A fitted model's guesses for possibly hypothetical materials.

| formula | symmetry | system | theory | result |
|---|---|---|---|---|
| La₆AlPdPt₇(100) surface | P4/mbm, no. 127 | - | ML-RPBE | RPBE E_ad(HCOO) -2.86 eV |
| Gd₃Ti₃Zn₄CoNi(101) surface | P2/m, no. 10 | - | an ML model of the study of adsorption in HSE06+D4 (starting from r²SCAN's structures) | N* adsorption energy ΔE_ads (hybrid DFT, HSE06+D4) -2.49 eV |
| ThCr₃(130) surface | Cmcm, no. 63 | - | ML-DFT-r2SCAN | O adsorption energy (r2SCAN) -3.12 eV |
| CdPo | Pnnm | (102) surface | ML-DFT-r2SCAN | r²SCAN adsorption energy of CO -0.19 eV |
| MnFe2Pt9 | P4/mmm | (112) surface | ML-DFT-r2SCAN | r²SCAN adsorption energy of H₂O -0.70 eV |
| LaI₂Pt₂(001) surface | Fddd, no. 70 | - | ML-BEEF-vdW, on RPBE's structures | adsorption energy ΔE_S calculated with the BEEF-vdW functional 0.07 eV |
| RhIrSb(102) surface | P4/nmm, no. 129 | - | ML-RPBE | energy of sulfur adsorption with the revised Perdew–Burke–Ernzerhof (RPBE) functional -1.53 eV |
| Nb(110) surface | Im-3m, no. 229 | - | ML-RPBE | RPBE E_ad(NH) -1.22 eV |
| ordered Mg₀.₇₅Cd₀.₂₅Te(100) surface | P-43m, no. 215 | - | an ML model of the study of adsorption in HSE06+D4 (starting from r²SCAN+rVV10's structures) | adsorption energy E_ads of CO calculated using HSE06 with the D4 dispersion correction -0.34 eV |
| La₅AuSn₄(001) surface | I4/mmm, no. 139 | - | an ML model of the study of adsorption in HSE06+D4 (starting from r²SCAN+rVV10's structures) | S* adsorption energy ΔE_ads (hybrid DFT, HSE06+D4) -2.30 eV |
| MgGa₂Ge₂(0001) surface | P-3m1, no. 164 | - | ML-DFT-r2SCAN | C adsorption energy (r2SCAN) 3.77 eV |
| LiRhNiZn3 | R3m | (10-11) surface | ML-RPBE | energy of hydrogen adsorption with the revised Perdew–Burke–Ernzerhof (RPBE) functional -0.36 eV |